Machine-learning estimates, not calculations

ML-estimated HSE06 gives Ti on Ca's site next to a vacancy of F in α-CaF2 (remark: shallow levels aren't counted) a +2/+1 ionization level above the VBM of 5.7 eV.
ML-HSE06 predicts that the 1NN complex of the Zr-on-Hf substitution with substitutional Ag on the Hf site in HfO2 [Pca21] has an energy gain upon Ag_Hf(-1) + Zr_Hf(0) → Ag_Hf–Zr_Hf(-1) of 0.09 eV.
ML-HSE06 predicts that a Ca atom occupying a Mg site paired with a Li_Mg substitution in rock-salt MgO has a fixed-charge binding energy for Ca_Mg(0) + Li_Mg(-1) → Ca_Mg–Li_Mg(-1) of 0.08 eV.
ML-estimated r2SCAN gives the +5 state of Ta_i in TiO2 [I41/amd] (anatase) a migration barrier of 2.32 eV.